Estimates, from a fitted model

# ML-estimated band gap [eV]; ML-estimated volume per atom V₀ [Å^3]
Ba1.9Pd0.1Cu2ZrO5 is 2.37 15.89
Tl8Sb21P19Pb4Se68 is 1.34 27.5
ZnSe4Rh2 is 1.01 20.0
ZnCu0.4Ag1.6SiS4 is 3.09 20.1
ordered BeSn0.5Ge0.5P2 is 1.69 18.55
CaCuTeF is 2.71 19.07
Cd0.99Zn0.01Te is 1.50 33.1
Cu2ZnSnS1.56Se2.44 is 1.18 21.8
Bi1.6Sb0.4YO4Cl is 2.23 16.43
Cs2PtBr3I3 is 1.39 36.8
Na2SiS3 is 3.76 22.7
GdAlH6 is 3.23 9.13
Fe2H16PdO8F8 is 2.82 9.29
LiFeBiO3 is 1.63 13.04
Cr2WS6 is 1.41 17.70
K0.94Na0.06F is 10.35 18.91